Estimates from a network trained on simulations for real and hypothetical materials (not calculations).

Calculations on Y2C(10-14) on InGaP2(100) [zincblende (110)] with ML-r²SCAN+rVV10 yield a shortest distance across of 2.09 Å.
With ML-r²SCAN+rVV10, we obtain for IrRbH2Cl8 [C2/m, monoclinic] a distance to the next valence band of its spin of 0.186 eV.